Machine-learning estimates, not calculations

crystal; functional; remark; result
TiN (100) [Fm-3m]/MgI2 (0001) [P-3m1] stack; ML-r²SCAN+rVV10; this method failed a lab check: work of separation; work of interfacial separation 0.35 J m⁻²
YCo5 (0001) [P6/mmm]/CdSe (110) [F-43m] stack; ML-r²SCAN+rVV10; this method failed a lab check: work of separation; work of interfacial separation 1.71 J m⁻²
HfZrO4 (001) [P-1] [baddeleyite (001)]/RbLuO2 (10-14) [R-3m] stack; ML-r²SCAN+rVV10; -; work of interfacial separation 0.98 J m⁻²
RuAl (100) [Pm-3m]/Zr3O (0001) [R-3c] stack; ML-r²SCAN+rVV10; -; work of interfacial separation 6.12 J m⁻²
AgMg (110) in contact with YB-terminated YB2 (11−21); ML-r²SCAN+rVV10; this method has passed no lab check, and failed one on pairs that react; work of separation (WoS) 1.94 J m⁻²
Ti2O3 (0001) [R-3c]/PrBr3 (10-10) [P63/m] stack; ML-r²SCAN+rVV10; this method failed a lab check: work of separation; work of interfacial separation 0.77 J m⁻²
PtSb (10-10) [P63/mmc]/LaCu2 (10-11) [P6/mmm] stack; ML-r²SCAN+rVV10; -; work of interfacial separation 2.27 J m⁻²
KMgF3 (110) [Pm-3m]/ZnGeAs2 (110) [I-42d] stack; ML-r²SCAN+rVV10; -; work of interfacial separation 0.63 J m⁻²